Surrogate-model predictions (not simulated directly).

We ran ML-HSE06 on tetragonal CdHgSe2 in I-42d and found that its predicted energy gap is 0.61 eV.